PbPd6Zn12Ba3 (Pm, monoclinic) / ML-r²SCAN / K/G 3.46
Ag2GeS3 (Cmc21, orthorhombic) / ML-r2SCAN+rVV10 / bulk modulus (K) 54 GPa
Fe2Mg3O6 (I4/mmm, tetragonal), temperature: 300 K / ML-r2SCAN+U / median mean free path (MFP) of heat-conducting phonons 34.6 nm
Zr4Mg3Y (Pmm2, orthorhombic) / ML-r²SCAN / K/G 2.09
Cd3O2(SO4) (Pmm2) / ML-r²SCAN / piezoelectric coefficient d33 maximized over crystal orientation 11.7 pC/N
RuSc6Ge2 (P-62m, hexagonal) / ML-r²SCAN / elastic constant C13 65 GPa
Pt4H6N4O8 (Pca21, orthorhombic) / ML-r2SCAN+rVV10 / energy separation ΔE to the next valence band 0.001 eV
NbPt2 on F-terminated diamond(110) / ML-r2SCAN with HSE06 band edges (remark: this method failed a lab check) / Schottky barrier to the valence band 4.28 eV
MgCdS2 (Pmc21, orthorhombic) / ML-r²SCAN / hole Fröhlich coupling constant 1.86
BaTeSCl3O3 (Cm, monoclinic) / ML-r²SCAN / maximum phonon gap 329 cm⁻¹
C18H12N2O4 (P-1, triclinic) / ML-r2SCAN+rVV10 / maximum phonon gap 1299 cm⁻¹
ZnHgSeTe (P-1, triclinic) / ML-HSE / reflectance in the transparent region below the gap 0.241
Mn2RaO4 (P21/c, monoclinic) / ML-r2SCAN+U / saturation magnetic polarisation Js 0.000 T
Pt2CoTe6 (P-31m, trigonal) / ML-r2SCAN+rVV10 / interband ε2 at 1.25 eV 31.7
NiCo3Mg4O9 (R-3c, rhombohedral), temperature: 300 K / ML-r2SCAN+U / c-axis lattice thermal conductivity 21.4 W m⁻¹ K⁻¹
ReCsO4 (Pnma, orthorhombic) / ML-r²SCAN / volume 21.3 A^3/atom